Estimates, from a fitted model

For each compound: ML-estimated band gap [eV]; ML-estimated volume per atom [Å³]; ML-estimated enthalpy of formation [eV/atom]
ZnGa₂Se₂.₆₉Te₁.₃₁ 2.19 26 -0.70
Mo₃S₄F₀.₁₅Cl₀.₈₅ 1.17 18.2 -0.90
Ba₂TiO₃F₂ 3.49 16.1 -3.63
P42/nbc Na0.25Cs0.75YTe4O10 3.69 17.6 -1.74
BaOCl0.04H0.96Br 5.71 21 -2.28
K2Zr2Se5 1.42 29 -1.58
Pr1.7Nd0.3Ru2O7 0.33 12.6 -2.42
CsLi₀.₀₉W₁.₉₁O₆ 3.29 15.6 -2.28